{"formula": "ZnIn2Te4(100) deposited on Bi2SiO5(110), lattice match 2", "xc": "ML-r2SCAN+rVV10", "remark": "this method failed a lab check", "work of separation [J/m2]": 0.25}
{"formula": "P6/mmm SrPd5(10-10) on I4/mcm Mo5Ge3(110)", "xc": "ML-r2SCAN+rVV10", "remark": "this method failed a lab check", "work of separation [J/m2]": 4.08}
{"formula": "CoB(001) deposited on YOF(0001)", "xc": "ML-r2SCAN+rVV10", "remark": "this method failed a lab check", "work of separation [J/m2]": 0.57}
{"formula": "LiI(100) deposited on BaSb2O6(10-11)", "xc": "ML-r2SCAN+rVV10", "remark": "this method failed a lab check", "work of separation [J/m2]": 0.65}
{"formula": "YH2(111) deposited on NbC(100)", "xc": "ML-r2SCAN+rVV10", "remark": "this method failed a lab check", "work of separation [J/m2]": 1.91}
{"formula": "Re(0001) deposited on B6O(0001)", "xc": "ML-r2SCAN+rVV10", "remark": "this method failed a lab check", "work of separation [J/m2]": 4.60}
{"formula": "monoclinic Al2O3(100) deposited on Ar(110)", "xc": "ML-r2SCAN+rVV10", "remark": "this method failed a lab check", "work of separation [J/m2]": 0.14}
{"formula": "Pm-3m MgAg(111) on P3221 SiO2(10-11), fit 2", "xc": "ML-r2SCAN+rVV10", "remark": "this method failed a lab check", "work of separation [J/m2]": 2.41}